Note: every value here is a machine-learned estimate of the named method's result; none was calculated or measured. Some random noise has been added.

Here the pairing energy (positive means attraction) for neutral defects for a complex of a Cl substitutional on O and a Ni substitutional on Sc (Cl_O–Ni_Sc) in cubic Sc₂O₃ is given by estimated HSE06 as 2.32 eV.
The estimated r²SCAN+rVV10 number for the impurity-modified work of separation of Ir (001) deposited over carbon impurities at 3.5e14 cm⁻² on VN (110) (remark: this method has passed no lab check, and failed one on pairs that react) is 3.3 J m⁻².
The table lists the estimated r2SCAN bulk-to-interface transfer energy (dopant energy at the best interface site minus that in the semiconductor) for an interface between V₃Si and Si (110) containing the Se_Si substitutional defect (remark: an idealized interface) as about -1.2 eV.
For the best-site segregation energy (interface minus semiconductor interior) for bismuth at a site normally held by Si at the buried interface of LaGa₂-covered Si (001) (remark: an idealized interface), the estimated r2SCAN value is -1.14 eV.
Next is gallium at a substitutional site complexed with nitrogen at a substitutional site in elemental silicon, where estimated HSE06 puts the binding energy (positive if they attract) (between neutral defects) at 1.90 eV.
The estimated HSE06 pair binding energy (energy cost of separating the pair) for neutral pair from neutral constituents for a pair made of a calcium vacancy defect and tungsten substituting for calcium in cubic calcium difluoride is 7.51 eV.
The film-substrate work of separation (including relaxation, with the impurity remaining on the surface where it is more stable) that estimated r2SCAN assigns to W (110) on Sr-terminated SrVO₃ (001) with fluorine at an areal density of 8.0 nm^-2 where the two meet (remark: not checked against measurements) is 1.1 J m⁻².
Entry for Mn on Si's site next to W on Si's site in diamond cubic Si (Fd-3m): estimated HSE06 Eb (neutral defects, isolated defects minus complex) = 1.92 eV.
